Estimated by a model fitted to DFT

## Im-3m Na(111) on P4/mmm TiAlN2(001) [rock salt (100)]
ML-predicted r²SCAN+rVV10 results
interfacial work of separation: 0.51 J m⁻²

## Al(100)/MoSi2(101) interface
ML-predicted r²SCAN+rVV10 results
interfacial work of separation: 2.51 J m⁻²

## Ta5Ge3(110)/V3Si(100) interface
ML-predicted r²SCAN+rVV10 results
interfacial work of separation: 4.45 J m⁻²

## WS2(0001)/Nb2Se9(010) interface
ML-predicted r²SCAN+rVV10 results
interfacial work of separation: 0.24 J m⁻²

## In(110)/Y6WO12(10-11) interface
ML-predicted r²SCAN+rVV10 results
remark: this method failed a lab check: work of separation
interfacial work of separation: 0.95 J m⁻²

## Cmcm SrSn(001) on Cmcm CrB(111)
ML-predicted r²SCAN+rVV10 results
interfacial work of separation: 1.78 J m⁻²

## TiSi2(111) (C54 type) with a Sc(0001) overlayer
ML-predicted r²SCAN+rVV10 results
remark: this method has passed no lab check, and failed one on pairs that react
interfacial work of separation: 3.33 J m⁻²

## YH2(111)/SnSe(111) [Cmcm] interface
ML-predicted r²SCAN+rVV10 results
remark: this method failed a lab check: work of separation
interfacial work of separation: 1.33 J m⁻²

## Pd-terminated delafossite-type PdCoO2(0001) with a Sn(100) overlayer
ML-predicted r²SCAN+rVV10 results
remark: this method has passed no lab check, and failed one on pairs that react
interfacial work of separation: 3.87 J m⁻²

## R-3m HgIn(01-12) on P4/nmm TmOI(001)
ML-predicted r²SCAN+rVV10 results
remark: this method failed a lab check: work of separation
interfacial work of separation: 0.37 J m⁻²

## Cu(001) on V2C(110) (ζ-Fe2N structure)
ML-predicted r²SCAN+rVV10 results
remark: this method has passed no lab check, and failed one on pairs that react
interfacial work of separation: 3.52 J m⁻²

## Ti3AlC2(0001)/Au2O3(010) interface
ML-predicted r²SCAN+rVV10 results
remark: this method failed a lab check: work of separation
interfacial work of separation: 8.61 J m⁻²

## Yb(111)/Ag3PS4(010) interface
ML-predicted r²SCAN+rVV10 results
remark: this method failed a lab check: work of separation
interfacial work of separation: 2.24 J m⁻²

## NiAs(10-10)/FeAs2(001) interface
ML-predicted r²SCAN+rVV10 results
remark: this method failed a lab check: work of separation
interfacial work of separation: 1.67 J m⁻²

## P63/mcm Zr5Ge3(10-10) on Fd-3m Si(111)
ML-predicted r²SCAN+rVV10 results
remark: this method failed a lab check: work of separation
interfacial work of separation: 3.46 J m⁻²

## hexagonal NbN(10-10)/YB2(11-20) interface
ML-predicted r²SCAN+rVV10 results
interfacial work of separation: 2.22 J m⁻²